Estimates, from a fitted model

# ML-estimated hardness [GPa]; ML-estimated total thermal conductivity [W/(cm K)]; ML-estimated Debye temperature θ_D [kelvins]; ML-estimated ΔH_f [eV/at.]; ML-estimated shear modulus [GPa]
Cd0.98Au0.02: 0.42, 0.83, 195, -0.02, 20
Rh3 Zr5: 4.5, 0.075, 189, -0.67, 22
Nb2SnBr: 2.9, 0.114, 235, -0.47, 35
Ni5 Rh1 Sc2 Si1: 8, 0.094, 389, -0.67, 75
Co1 Gd4 Mg1: 2.1, 0.0120, 191, -0.18, 22
Al1 Cu1 Eu1 S3 (#62): 2.7, 0.0139, 288, -1.5, 28
Cu2 La2 Lu1: 2.0, 0.080, 155, -0.19, 13
GeH2C: 1.9, 0.065, 274, 0.09, 10
Au3 Gd1 V1: 2.7, 0.063, 194, -0.48, 41
Ta0.07Nb0.93C: 18, 0.53, 766, -0.73, 200
Co1.97Al0.03Ge0.84Sn0.16: 7.4, 0.101, 387, -0.15, 74
O12 Sm3 Tm5: 8, 0.0330, 393, -3.9, 71
C5 Hf1 La1 Ta1 V1 Zr1: 20, 0.104, 493, -0.75, 130
Ca4 Eu1 Tb1: 0.54, 0.057, 176, -0.06, 9
Mn2.15RuIr4C2: 8, 0.096, 298, -0.18, 110
Cr5 La3 O12: 13, 0.0391, 514, -2.9, 78
Sc2V9B27: 27, 0.373, 1077, -0.68, 220
WS0.47N0.47: 10, 0.180, 287, -0.39, 79
Sb1 Si2: 5.2, 0.150, 323, 0.03, 36
Te1 V2 (#227): 3.9, 0.063, 297, -0.31, 43
Sc0.39MnLu0.61Si: 7.6, 0.0376, 373, -0.64, 68
Te31 V17: 1.7, 0.0347, 174, -0.42, 17
Nd2.5Pr0.5Ni1.34Sn7: 3.1, 0.107, 234, -0.71, 35
B6 Se13 Sn2: 2.5, 0.0227, 182, -0.26, 12